Rough figures, taken from calculations and perturbed at random.

In approximate r2SCAN (VASP, relaxed), the change in electron barrier height (ΔΦB,n) associated with S for Si in plane 1 (site 5, with 6 Ti and 2 Si as neighbours) at a contact of amorphous Ti0.50Si0.50 on Si, wide sample 8 is about -0.01 eV.
For a-Ti0.50Si0.50/Si contact sample #3 with Si-site C in the film (site #2, neighbors 4 × Ti, 4 × Si), the change in electron barrier height (ΔΦB,n) at the approximate HSE06 + spin-orbit coupling level of theory is 0.2 eV.
The predicted change in electron barrier height (ΔΦB,n) for a-Ti0.50Si0.50/Si contact sample #7 with Si-site Sn in the film (site #1, neighbors 3 × Ti, 2 × Si), using approximate HSE06 + spin-orbit coupling, is about -0.2 eV.
Estimated change in electron barrier height (ΔΦB,n) for substitutional Ga on Si site 1 (1 Ge and 3 Si neighbors) in layer 4 of the a-Ti0.33(Si,Ge)0.67/Si0.5Ge0.5 interface (sample 2) (approximate r2SCAN (VASP, unrelaxed, k points: 4)): about 0.31 eV.
The approximate HSE06 + spin-orbit coupling value of the change in electron barrier height (ΔΦB,n) for the carbon dopant replacing silicon at site 2 of atomic plane 4 (coordinated by 4 Si) at the interface between silicon and amorphous Ti0.50Si0.50, sample 26 is 0.2 eV.
The change in electron barrier height (ΔΦB,n) obtained with approximate HSE06 + spin-orbit coupling for Ga for Si in the film (site 5, with 5 Ti and 3 Si as neighbours) at a contact of amorphous Ti0.50Si0.50 on Si, sample 1 is -0.09 eV.
In the case of the Sn_Si defect coordinated to 1 Zr and 4 Si at site 2 in plane 2 of Si/a-Zr0.50Si0.50 junction sample 2, the change in electron barrier height (ΔΦB,n) from approximate HSE06 + spin-orbit coupling is -0.04 eV.
With exchange and correlation described by approximate r2SCAN (VASP, relaxed, k points: 4, spin orbit: False), the change in electron barrier height (ΔΦB,n) for sample 3 of the junction between amorphous Mo0.33Si0.67 and the underlying Si with one In atom in an interstice of the film (site 2, coordination shell of 1 Mo and 7 Si) is about -0.3 eV.
With approximate HSE06 (Ansatz, unrelaxed, k points: 2), the change in electron barrier height (ΔΦB,n) for P substituting for Ge in the film of an amorphous Ti0.50(Si,Ge)0.50 contact on Si0.5Ge0.5 (site 3, 5 Ti and 2 Ge neighbors, sample 3) is 0.0 eV.
In the case of C in a void of the film (site 2, with 3 Hf and 4 Si as neighbours) at a contact of amorphous Hf0.50Si0.50 on Si, sample 3 (remark: the film changed), the change in electron barrier height (ΔΦB,n) from approximate HSE06 + spin-orbit coupling is about 0.22 eV.
